Approximate values: calculated results with some random noise added.

This section concerns N in place of As or P at the interface of In0.5Ga0.5As on InP(001) (1.43×10¹⁴ per cm²), whose interfacial segregation energy relative to bulk In0.5Ga0.5As in approximate HSE is about -0.01 eV.
Note on bismuth replacing germanium or silicon at the interface of Si0.5Ge0.5 grown on (001)-oriented germanium (0.78 × 10¹⁴ atoms per square centimeter) (remark: the alloy is an ordered stand-in): ΔE_seg (bulk Ge → interface) with approximate r²SCAN is -0.04 eV.
For the interfacial segregation energy relative to bulk GaSb for Ge in place of Ga at the interface of InAs on GaSb(001) (1.33×10¹⁴ per cm²), the approximate r²SCAN value is 0.00 eV.
For substitutional Al on the Si site at the GaP/Si(001) interface (1.69 × 10¹⁴ atoms per square centimeter), approximate r²SCAN gives the ΔE_seg (bulk Si → interface) as about -1.01 eV.
If approximate r²SCAN is used for Na_i at the Ge/Si(111) heterointerface (1.95 × 10¹⁴ atoms per square centimeter), the resulting ΔE_seg (bulk Si → interface) is about -0.20 eV.
The predicted ΔE_seg (bulk Si → interface) for the Si0.5Ge0.5/Si(001) heterojunction with Be on an interfacial Ge or Si site (1.69 × 10¹⁴ atoms per square centimeter) (remark: the alloy is an ordered stand-in), using approximate r²SCAN, is about -0.52 eV.
The entry for the Si0.5Ge0.5/Si(001) heterojunction with Zn on an interfacial Ge or Si site (1.69 × 10¹⁴ atoms per square centimeter) (remark: the alloy is an ordered stand-in) records the approximate r²SCAN ΔE_seg (bulk Si → interface) as about -0.35 eV.
The short answer is that the approximate r²SCAN interfacial segregation energy relative to bulk GaN for P in place of N at the interface of AlN on GaN(0001) (0.71×10¹⁴ per cm²) is -0.04 eV.
The predicted interfacial segregation energy relative to bulk GaN for an interstitial chlorine atom at the interface of Al0.25Ga0.75N grown on (0001)-oriented GaN (2.85 × 10¹⁴ atoms per square centimeter) (remark: a nearly equal site gives another shift), using approximate HSE, is about -0.07 eV.
The ΔE_seg (bulk Si → interface) for Pb substituting for Ge or Si at the Ge/Si(111) heterointerface (1.95 × 10¹⁴ atoms per square centimeter), according to approximate HSE, is -0.10 eV.
If approximate r²SCAN is used for interstitial sodium at the interface of Si0.5Ge0.5 grown on (111)-oriented silicon (1.95 × 10¹⁴ atoms per square centimeter) (remark: the alloy is an ordered stand-in), the resulting interfacial segregation energy relative to bulk Si0.5Ge0.5 is -0.05 eV.
Within approximate r²SCAN, the ΔE_seg (bulk Si → interface) for O as an interstitial at the interface of Si0.75Ge0.25 on Si(001) (0.84×10¹⁴ per cm²) (remark: the alloy is an ordered stand-in; a nearly equal site gives another shift) comes to -0.03 eV.
Approximate r²SCAN | Be in place of Ge or Si at the interface of Si0.5Ge0.5 on Ge(001) (1.55×10¹⁴ per cm²) (remark: the alloy is an ordered stand-in) | ΔE_seg (bulk Ge → interface) | about 0.07 eV
Approximate HSE interfacial segregation energy relative to bulk GaAs for indium sitting on aluminum or gallium sites where the Al0.25Ga0.75As layer meets the underlying GaAs(001) (1.56 × 10¹⁴ atoms per square centimeter): about -0.03 eV.
